Machine-learning estimates, not calculations

Q: What does ML-predicted r2SCAN+rVV10 give for I4/mmm In(110) on Pm-3m PdCu3(100)?
A: The work of separation W_sep is 2.53 J/m².

Task: estimate the ML-predicted r2SCAN+rVV10 result for the NiAl(110)/Ti-ended PbTiO3(100) interface (remark: this method failed a lab check: a work of adhesion's change between two substrates).
Answer: work of separation W_sep 1.61 J/m²

Task: estimate the ML-predicted r2SCAN+rVV10 result for a Pt3Si(11-1) [C2/m]/Sr4As2O(001) [I4/mmm] stack (remark: this method failed a lab check: work of separation).
Answer: work of separation W_sep 1.92 J/m²

Q: What does ML-predicted r2SCAN+rVV10 give for a V2C(110) [Pbcn]/InGaSb2(100) [P-4m2] [zincblende (110)] stack (remark: this method failed a lab check: work of separation)?
A: The work of separation W_sep is 3.25 J/m².

Task: estimate the ML-predicted r2SCAN+rVV10 result for a SiS2(010) [Ibam]/CaCN2(01-12) [R-3m] stack.
Answer: work of separation W_sep 0.24 J/m²

Task: estimate the ML-predicted r2SCAN+rVV10 result for Pnma Ni2Ge(001) on R-3m NaRhO2(10-14) (remark: this method failed a lab check: work of separation).
Answer: work of separation W_sep 2.07 J/m²

Q: What does ML-predicted r2SCAN+rVV10 give for an AgAlTe2(110) [I-42d]/CdSnAs2(110) [I-42d] stack?
A: The work of separation W_sep is 1.05 J/m².

Task: estimate the ML-predicted r2SCAN+rVV10 result for a LaRh(111) [Cmcm]/Hf(10-10) [P63/mmc] stack.
Answer: work of separation W_sep 3.18 J/m²

Task: estimate the ML-predicted r2SCAN+rVV10 result for Pbcn CaB2O4(001) on R-3m RbErS2(10-14).
Answer: work of separation W_sep 0.51 J/m²

Q: What does ML-predicted r2SCAN+rVV10 give for a Mo5Si3(100) [I4/mcm]/Nd2O2S(0001) [P-3m1] stack (remark: this method failed a lab check: work of separation)?
A: The work of separation W_sep is 1.46 J/m².

Task: estimate the ML-predicted r2SCAN+rVV10 result for a TaAs(103) [I41md]/NiSb(0001) [P63/mmc] stack.
Answer: work of separation W_sep 2.85 J/m²

Task: estimate the ML-predicted r2SCAN+rVV10 result for a BaSnO3(100) [Pm-3m]/TiNiSn(110) [F-43m] stack.
Answer: work of separation W_sep 2.5 J/m²

Q: What does ML-predicted r2SCAN+rVV10 give for P212121 Ag2GeO3(010) on I4/mcm KInTe2(110)?
A: The work of separation W_sep is 0.97 J/m².

Q: What does ML-predicted r2SCAN+rVV10 give for a PbTiO3(100) [P4mm]/KH(100) [Fm-3m] stack?
A: The work of separation W_sep is 1.76 J/m².

Task: estimate the ML-predicted r2SCAN+rVV10 result for a Na(110) [Im-3m]/CdZnTe2(100) [P-4m2] [zincblende (110)] stack (remark: this method failed a lab check: work of separation).
Answer: work of separation W_sep 0.71 J/m²

Q: What does ML-predicted r2SCAN+rVV10 give for P-6m2 MoC(10-10) on Fm-3m NiSi2(110)?
A: The work of separation W_sep is 3.29 J/m².